Tb2MgTiO6 [P21/c] / ML-r2SCANh / clamped-ion dielectric permittivity ε(∞) 4.30
C₁₃H₈AuN₃S₂ [C2] / ML-r2SCAN / optical dielectric constant calculated with r2SCAN 3.64
barium lutetium fluoride (BaLuF₅) [C2/c] / ML-HSE06 / clamped-ion dielectric permittivity ε(∞) 2.31
Sc₂Te₃ (scandium(III) telluride) [R3̄m] / ML-r2SCAN / optical dielectric constant calculated with r2SCAN 10.0
cesium rubidium silver iodide (Cs₇RbAg₄I₁₂) [Pnma] / ML-r2SCAN and r2SCAN+rVV10 / clamped-ion dielectric permittivity ε(∞) 3.31
double perovskite Sr₂MgUO₆ / ML-HSE06 / clamped-ion dielectric permittivity ε(∞) 3.67
calcium manganese oxide (CaMn₂O₃) [Cmmm] / ML-r2SCAN and HSE06 / clamped-ion dielectric permittivity ε(∞) 4.11
SrMg₂Co₂Ag₂Te₆ [I4̄] / ML-HSE06 / clamped-ion dielectric permittivity ε(∞) 6.99
ZnSiAs₂ (zinc silicon arsenide) [P1̄] / ML-HSE06 / clamped-ion dielectric permittivity ε(∞) 10.2
Na₃Si₂P₃H₆O₁₆ [P2₁/c] / ML-r2SCANh / clamped-ion dielectric permittivity ε(∞) 2.25
RhAsS [P2₁3] / ML-r2SCAN / clamped-ion dielectric permittivity ε(∞) 16.9
KMn2O3 [Cmcm] / ML-r2SCAN and HSE06 / clamped-ion dielectric permittivity ε(∞) 4.21
CsVMoO6 [Cm] / ML-r2SCAN / optical dielectric constant calculated with r2SCAN 4.09
TlCuTiSe3 [P21/m] / ML-HSE06 / clamped-ion dielectric permittivity ε(∞) 11.6
Ge₃SiTe₄ [R3m] / ML-HSE06 / clamped-ion dielectric permittivity ε(∞) 31.6
Cd₃VO₄(AsO₄) [C2/m] / ML-HSE06 / clamped-ion dielectric permittivity ε(∞) 3.62
Mn4ZnS5 [Cmc21] / ML-r2SCAN / clamped-ion dielectric permittivity ε(∞) 5.43
rubidium calcium tantalum sulfide (RbCaTaS₄) [P2₁/m] / ML-r2SCAN / optical dielectric constant calculated with r2SCAN 4.05
LiZn₄Ga₄Se₂S₁₀ [P1̄] / ML-HSE06 / clamped-ion dielectric permittivity ε(∞) 5.43
LiNbMoO6 [P21] / ML-HSE06 / clamped-ion dielectric permittivity ε(∞) 4.53
scandium zirconium oxide (Sc₂ZrO₅) [Pma2] / ML-r2SCAN / clamped-ion dielectric permittivity ε(∞) 4.49
hafnium titanium oxide (Hf₇TiO₁₆) [P1̄] / ML-r2SCAN / optical dielectric constant calculated with r2SCAN 4.81
KLuSiS₄ [P2₁] / ML-r2SCAN / clamped-ion dielectric permittivity ε(∞) 4.29
Ba₂Li₃Y₃Ge₂Se₁₀ [P312] / ML-r2SCAN / optical dielectric constant calculated with r2SCAN 6.94
strontium silver oxide (SrAg₂O₂) [I4₁/amd] / ML-r2SCAN / clamped-ion dielectric permittivity ε(∞) 5.49
manganese iron oxide (MnFeO₂) [R3̄m] / ML-HSE06 / clamped-ion dielectric permittivity ε(∞) 5.32
AlSbO₄ (aluminum antimonate) [Cmmm] / ML-r2SCAN / optical dielectric constant calculated with r2SCAN 3.70
Ba2Ti6O11N2 [Cm] / ML-r2SCANh / clamped-ion dielectric permittivity ε(∞) 5.46
InPSe2S2 [P-4] / ML-r2SCAN / optical dielectric constant calculated with r2SCAN 5.85
Al₂Zn₅SnTe₆Se₄ [P2₁] / ML-HSE06 / clamped-ion dielectric permittivity ε(∞) 7.19
CsLiAgSeBr [Cmc2₁] / ML-r2SCAN / optical dielectric constant calculated with r2SCAN 4.31
barium gallium oxide (Ba₅Ga₆O₁₄) [Cmc2₁] / ML-r2SCAN / optical dielectric constant calculated with r2SCAN 3.38